Estimated by a model fitted to DFT

* cubic scandium sesquioxide [Ia-3, #206], P_O–Cd_Sc center: surrogate HSE06 hybrid DFT (remark: shallow levels aren't counted) transition level below conduction band (+4/+2) 3.24 eV
* gallium mononitride, Mg_Ga–K_Ga center: estimated HSE06 hybrid DFT (remark: shallow levels aren't counted) transition level below conduction band (-1/-2) 1.63 eV
* germanium, C_i–Mg_Ge center: ML-HSE06 hybrid DFT (remark: shallow levels aren't counted) transition level below conduction band (-1/-2) 0 eV
* θ-aluminum(III) oxide, Y_Al–N_O center: estimated HSE06 hybrid DFT (remark: shallow levels aren't counted) transition level below conduction band (+3/+2) 6.11 eV
* monoclinic hafnium(IV) oxide [P21/c, #14], Li_i–Be_i center: ML-predicted HSE06 hybrid DFT (remark: shallow levels aren't counted) transition level below conduction band (+3/+1) 1.62 eV
* monoclinic zirconium(IV) oxide [P21/c, #14], Y_Zr–Sb_Zr center: surrogate HSE06 hybrid DFT (remark: shallow levels aren't counted) transition level below conduction band (0/-2) 1.45 eV
* zinc monoxide, Mo_Zn–Fe_Zn center: estimated HSE06 hybrid DFT (remark: shallow levels aren't counted) transition level below conduction band (+3/+2) 1.57 eV
* hexagonal lanthanum sesquioxide, N_O–C_La center: ML-estimated HSE06 hybrid DFT (remark: shallow levels aren't counted) transition level below conduction band (-2/-4) 0.98 eV
* beta-gallium sesquioxide [C2/m, #12], O_i–Co_i center: estimated HSE06 hybrid DFT (remark: shallow levels aren't counted) transition level below conduction band (+2/+1) 1.98 eV
* C [Fd-3m], Ga on C's site next to interstitial Mn: ML-HSE06 hybrid DFT (remark: shallow levels aren't counted) transition level below conduction band (0/-1) 0.26 eV
* ZrSiO4 [I41/amd], F on O's site next to Ga on Si's site: surrogate HSE06 hybrid DFT (remark: shallow levels aren't counted) transition level below conduction band (+1/0) 6.13 eV
* α-quartz SiO2 [P3221], Sc on Si's site next to Sc on Si's site: ML-estimated HSE06 hybrid DFT (remark: shallow levels aren't counted) transition level below conduction band (+1/0) 7.05 eV
* rutile TiO2 [P42/mnm], Cu on Ti's site next to Nb on Ti's site: ML-estimated HSE06 hybrid DFT (remark: shallow levels aren't counted) transition level below conduction band (+1/0) 2.96 eV
* gallium monoarsenide, Va_Ga–Hf_Ga center: surrogate HSE06 hybrid DFT (remark: shallow levels aren't counted) transition level below conduction band (0/-1) 1.14 eV
* bixbyite diindium trioxide [Ia-3, #206], In_O–Ca_In center: estimated HSE06 hybrid DFT (remark: shallow levels aren't counted) transition level below conduction band (+4/+2) 0.88 eV
* monoclinic hafnium zirconate [Pc, #7], C_i–Te_O center, ordered arrangement of the alloy atoms: ML-predicted HSE06 hybrid DFT (remark: shallow levels aren't counted) transition level below conduction band (-2/-4) 0.16 eV